Surrogate-model predictions for possibly hypothetical materials (not simulated directly).

* MgTe(10-12) surface (P3221, no. 154), from the bulk band edges: ML-HSE06 ionisation energy 6.01 eV
* In3AlO6(110) surface (Ia-3, no. 206), from the bulk band edges: ML-HSE06 ionisation energy 6.96 eV
* Na2ZnCl4 (Pmn21), (010) surface, from the bulk band edges: ML-HSE06 ionisation energy 8.32 eV
* NaTmS2 (R-3m), (01-18) surface, from the bulk band edges: ML-HSE06 (remark: 4f levels left out) ionisation energy 5.84 eV
* Bi9AsSe9N2(001) surface (C2/m, no. 12), from the bulk band edges: ML-r²SCAN+rVV10 ionisation energy 5.28 eV
* Cs2Rb2PaSnTe5Se5(211) surface (I4/mcm, no. 140), from the bulk band edges: ML-r²SCAN+rVV10 ionisation energy 4.35 eV
* Zn3(PSe4)2(11-2) surface (C2/c, no. 15), from the bulk band edges: ML-r²SCAN ionisation energy 5.86 eV
* Sr5V4O15(10-10) surface (P-3c1, no. 165), from the bulk band edges: ML-r²SCAN ionisation energy 6.03 eV